In PdFe₄Yb (F4̄3m) the ML-estimated elastic stiffness constant C11 is 170 GPa at room temperature.
pretty sure the ML-estimated C11 of Zn2S is 90 GPa
The ML-estimated elastic constant C11 of BaRe₂O₈ (room temperature) is 53 GPa.
Hi all, just a reminder that the ML-estimated elastic constant C11 of Pd₀.₅₇Cu₀.₄₃ is 221 GPa.